## I4/mmm TiAl3(001) on Pmn21 AgCd2GaS4(100)
ML-r2SCAN+rVV10 results
remark: this method failed a lab check
work of separation: 1.84 J m-2

## Al2InMo3Pt6 (P63/mmc, hexagonal)
ML-r2SCAN results
Drude plasma frequency: 2.93 eV

## crystalline Mo3VN4 electrode on a-HfO2
ML-r2SCAN results
remark: a learned potential made the glass
ideal work of separation with unrelaxed surfaces: 2.03 J m-2

## amorphous B38Co29Fe26Zr7
ML-r2SCAN results
remark: a learned potential made the glass
per-atom formation energy: -0.13 eV/atom

## MoPoTe (P63mc, hexagonal), at 300 K
ML-r2SCAN results
lattice thermal conductivity without isotope scattering: 11.6 W/mK

## amorphous SiAlOxNy (Si:Al = 62:38, O:N = 68:32)
ML-r2SCAN results
remark: a learned potential made the glass
ΔE_form: -2.30 eV/atom

## amorphous Ge35S56Te9
ML-r2SCAN+rVV10 results
remark: a learned potential made the glass
mass density (ρ): 3.23 g/cc

## CaGa4Ge2TeO13 (Pm, monoclinic)
ML-r2SCAN results
modulus of rigidity: 63 GPa

## CdBr2Cl3 (P-1, triclinic), pair of Cd_Br and Br_Cd antisite defects, charge: 0
ML-r2SCAN+rVV10 results
total energy change on exchanging the positions of two nearby atoms: 1.26 eV

## Zn(IO4)2·6H2O (P-3, trigonal)
ML-r2SCAN+rVV10 results
modulus of rigidity: 17.0 GPa

## amorphous Mg58Ge33La9 oxynitride with 39% N
ML-r2SCAN results
remark: a learned potential made the glass
estimated E_gap (incl. tail states): 2.61 eV

## Y2GeHf (R3m, rhombohedral)
ML-r2SCAN results
Drude plasma frequency: 2.21 eV

## GeAs4Se8 (F-43m, cubic), Ge-on-As antisite defect
ML-r2SCAN+rVV10 with HSE06 band edges results
remark: further charges may be stable
donor level (+/0) above Ev: 0.50 eV

## Ti4CP3 (P63/mmc), C and P on each other's sites, charge: 0
ML-r2SCAN results
total energy change on exchanging the positions of two nearby atoms: 2.21 eV

## BaPd4Fe4 (I4/m, tetragonal)
ML-r2SCAN results
E_f: -0.13 eV/atom

## Rb2LiNbS4 (Ccc2, orthorhombic)
ML-HSE06 results
estimated VBM–CBM gap: 3.19 eV

## K2SbB3O8 (P21/c)
ML-r2SCANh results
remark: without LO-TO splitting
highest Γ-point phonon frequency: 1449 1/cm

## Ca2Au2Cu (Immm, orthorhombic)
ML-r2SCAN results
bulk modulus: 66 GPa

## Ag(111) on GaPO4(01−12) (berlinite structure)
ML-r2SCAN+rVV10 with HSE06 band edges results
electron injection barrier: 2.51 eV

## La10In15Ni2Au3 (Pm)
ML-r2SCAN results
mean linear CTE at 300 K: 13.8 ppm/°C

## AgAuS4 (P2/c, monoclinic), (010) slab
ML-r2SCAN results
surface formation energy: 0.22 J m-2

## BiCuTe2 (P3m1)
ML-HSE06 results
estimated VBM–CBM gap: 0.86 eV

## amorphous Ti2Gd2O7 on monolayer MoSe2
ML-r2SCAN with hybrid band edges results
remark: a learned potential made the glass; this method failed a lab check
CBM of the insulator relative to the semiconductor: 1.66 eV

## ZnO(0001)–TiZn2 interface
ML-r2SCAN results
interfacial energy: -0.95 J m-2